About these data: all values are estimated by a machine-learned model of the named method and are neither calculated nor measured. Some random noise has been added.

[ML-estimated r²SCAN] The work of adhesion (energy per area to part the interface into relaxed surfaces, leaving the impurity where the energy is lower) for the Rh(111)/Al2O3(0001) (corundum type) junction incorporating 10.2 atoms/nm² of B (remark: not checked against measurements) is 1.2 J m⁻².
The binding energy of the complex (neutral pair from neutral constituents, energy released on pairing) for the Cl–Re complex (ClC–ReSi) in zinc-blende SiC, according to ML-estimated HSE06, is 2.52 eV.
Result for an extra W atom on the monolayer as a nearest neighbour of an extra Li atom on the monolayer in single-layer MoS2, ML-estimated HSE06 level, pair dissociation energy (energy needed to split the neutral pair into isolated neutral defects): 1.3 eV.
Applied to the N interstitial sitting between the V3B2 film and the Si(001) surface (remark: an idealized interface), ML-estimated r²SCAN gives the solute segregation energy (energy with the dopant at its preferred interface site less that with it in the semiconductor) as -1.3 eV.
The ML-estimated HSE06 result for the binding energy of the complex for neutral defects (positive means attraction) of a vacancy of O next to interstitial Li in α-Al2O3 (R-3c) is 2.2 eV.
When Au on Ge's site next to Au on Ge's site in diamond-cubic Ge (Fd-3m) is treated with ML-estimated HSE06, the pair binding energy (neutral pair from neutral constituents, energy cost of separating the pair) is 0.3 eV.
At the ML-estimated HSE06 level, the E_b (neutral pair from neutral constituents, positive means attraction) for the La_Ge-Si_Ge associate in α-Ge is 0.1 eV.
We consider C on a host lattice site at the plane of contact between VN and Si(001) (remark: an idealized interface), for which the ML-estimated r²SCAN best-site segregation energy (interface minus semiconductor interior) is -1.3 eV.
As for the 1NN complex of a single Pd adatom with an adsorbed Ni atom in single-layer MoSe2, the defect binding energy (pair and separate parts all uncharged, positive means bound) with ML-estimated HSE06 comes out at 1.3 eV.
The ML-estimated r²SCAN data give the work of separation (relaxed, with the impurity staying on whichever surface gives the lower energy) for Co(0001) in contact with delafossite-structured PdCoO2(01-12) across an interface containing C at a coverage of 0.46 ML (remark: not checked against measurements) as about 1.8 J m⁻².
In the ML-estimated HSE06 description of a vacancy decorated with three Te on adjacent substitutional sites in diamond cubic Si (Fd-3m) after capturing one Ru atom in an interstitial position, the interstitial detachment energy (cost of moving the added interstitial far from the cluster, all species neutral) is about 0.8 eV.
For a defect pair of a B interstitial defect and Te at a substitutional site in diamond cubic silicon (Fd-3m), the pairing energy for neutral pair from neutral constituents (isolated defects minus complex) at the ML-estimated HSE06 level of theory is 1.3 eV.
